A machine-learned model estimated all of the following values to approximate the stated functional; they are not calculations or measurements. Some random noise has been added.

If surrogate HSE06 is used for SiGe (F-43m) with Ag substituting for Ge sitting right next to the Si vacancy, the resulting binding energy (separated minus paired, all defects neutral) is 1.8 eV.
We report the surrogate r2SCAN+rVV10 impurity-modified work of separation for In(101) in contact with TiO2-ended SrTiO3(001) (cubic perovskite structure) across an interface containing a sheet density of 6.6e14 Zr atoms per cm² (remark: this method failed a lab check: a work of adhesion's change between two substrates) as 2.9 J/m².
The value we adopt for the surrogate HSE06 binding energy (cost of moving the two defects far apart, all species neutral) of the nearest-neighbour pair of one Ta atom in an interstitial position and the Ru_i defect in quartz-type GeO2 is 1.0 eV.
With the surrogate r2SCAN functional, the dopant segregation energy (best interface site relative to the semiconductor interior, negative if the interface is preferred) for a single Al interstitial at the interface that SiGe(110) forms with Cr (remark: an idealized interface) works out to about -3.0 eV.
For B-ended aluminium diboride-type TaB2(0001) coated with Al(111), with 6.9e14 atoms/cm² of H at the boundary (remark: this method has passed no lab check, and failed one on pairs that react), the interfacial work of separation (both surfaces relaxed, impurity retained by the one that binds it more strongly) at the surrogate r2SCAN+rVV10 level of theory is about 1.11 J/m2.
The surrogate r2SCAN number for the work of separation of LiAlO2(100) (γ-LiAlO2 structure) covered first with 2.3 N atoms per square nanometre and then with NiAl(110) (remark: not checked against measurements) is 0.5 J/m2.
The surrogate HSE06 functional places the incremental interstitial binding energy for an extra C atom between lattice sites held at a cluster of four Al substituted next to a vacancy in Ge (remark: all defects neutral) at about 5.9 eV.
For an interstitial Mn atom directly beside F at a site normally held by Se in ZnSe (remark: all defects neutral), the surrogate HSE06 defect-pair binding energy is 1.1 eV.
Here the defect-defect binding energy for a single F interstitial taken up by the Zn monovacancy in ZnSe (remark: all defects neutral) is given by surrogate HSE06 as 1.6 eV.
For the neutral complex binding energy for interstitial Co and Mg on the Ge sublattice side by side in quartz-type GeO2, the surrogate HSE06 value is about 6.76 eV.
With exchange and correlation described by surrogate r2SCAN, the energy of segregation (dopant at the optimal interface site minus dopant in the semiconductor) for As at a site normally held by Si at the ReSi/Si(111) interface (remark: an idealized interface) is -0.37 eV.
Estimated relaxed work of separation for ZnF2(110) (rutile structure) covered first with 6.8 Cl atoms per square nanometre and then with Au(001) (remark: this method failed a lab check: a work of adhesion's change between two substrates) (surrogate r2SCAN+rVV10): 0.4 J/m².
Using surrogate HSE06, we find that the interstitial detachment energy (cost of moving the added interstitial far from the cluster, all species neutral) for one Mn atom in an interstitial position bound to a vacant site bordered by four Sn in substitutional positions in Si is 1.8 eV.
